Rough figures, taken from calculations and perturbed at random

formula; symmetry; system; functional; result
monoclinic HfO₂; -; La–W defect pair (LaHf–WHf); approximate HSE06 hybrid DFT; transition level above valence band (+1/0) 3.15 eV
Hf1 O4 Zr1; Pc; Sr–Y defect pair (SrHf–YHf), long-range-ordered alloy; approximate HSE06 hybrid DFT; transition level above valence band (0/-1) 0.85 eV